ML estimates for materials that may not exist (not simulated directly)

compound, symmetry, system, functional, remark, ionisation energy [eV]
TbAl₃N₄, "P4̄3m, #215", (110) surface plane, ML-r2SCAN meta-GGA, 4f levels left out, 4.33
NaTlSe, "Pnma, #62", (001) surface plane, ML-DFT (PBEsol), -, 3.94